ML estimates for possibly hypothetical materials

- MoSi2-type TaNi₂(001) on rock-salt MgO(100): ML-r2SCAN+rVV10 (remark: this method failed a lab check) ideal work of separation 1.1 J/m²
- tetragonal Rb₂CdTa₂O₇ (space group I4/mmm): ML-r2SCAN meta-GGA estimated band gap 2.6 eV
- stack of two Hf₂AsS₂ monolayers: ML-r2SCAN+rVV10 (remark: this method failed a lab check) W_sep 0.33 J/m²
- rhombohedral La₃Al₇Sr₂ (space group R-3m): ML-r2SCAN meta-GGA formation energy -0.4 eV atom⁻¹
- orthorhombic Al₃Te₅ (space group Pnnm), Teᵢ diffusion, path: the easiest: ML-HSE06 on a learned potential's paths migration energy ΔEm 0.4 eV
- Zr6CBi (space group R-3), (0001) surface: ML-r2SCAN meta-GGA vacuum work function 4.0 eV
- tetragonal Ag₂Ca₂GeO₅ (space group P-4): ML-r2SCAN+rVV10 estimated band gap 0.9 eV
- orthorhombic SrLa₂MnO₆ (space group Pmmn): ML-r2SCAN+U (remark: without LO-TO splitting) highest Γ-point phonon frequency 701 cm-1
- crystalline Sc₃Sr on ZrO₂: ML-r2SCAN meta-GGA (remark: a learned potential made the glass) work of adhesion Wad for rigid separation 4.6 J/m²
- melt-quenched amorphous Te-Sb-Ge (27 at.% Sb and 17 at.% Ge, balance Te): ML-r2SCAN with HSE06's shift (remark: a learned potential made the glass; this method failed a lab check) estimated optical band gap Eg from the Tauc plot 0.6 eV
- junction between InAs and In₀.₆₂₅Ga₀.₃₇₅As₀.₅₆₂₅Sb₀.₄₃₇₅ on a (001) In₀.₆₂₅Ga₀.₃₇₅As₀.₅₆₂₅Sb₀.₄₃₇₅ substrate: ML-HSE06 with spin–orbit coupling (remark: this method failed a lab check) CBO (In₀.₆₂₅Ga₀.₃₇₅As₀.₅₆₂₅Sb₀.₄₃₇₅ − InAs) 0.3 eV
- trigonal NaV₄KC₄₂S₈ (space group P3): ML-r2SCAN meta-GGA estimated band gap 0.0 eV
- monoclinic SrSnV₂MoO₁₁ (space group Cc): ML-r2SCAN meta-GGA (remark: without LO-TO splitting) highest Γ-point phonon frequency 991 cm-1
- tetragonal Rb₂NaMnF₆ (space group I4/mmm): ML-HSE06 hybrid DFT estimated band gap 3.5 eV
- orthorhombic Sr₄SiAg₈Au₃(010) surface (space group Cmcm): ML-r2SCAN meta-GGA energy of adsorption of NH₃ (r²SCAN meta-GGA) -0.8 eV
- monoclinic NdU₂GaO₉ (space group P2₁/c): ML-r2SCAN meta-GGA bulk modulus B0 122 GPa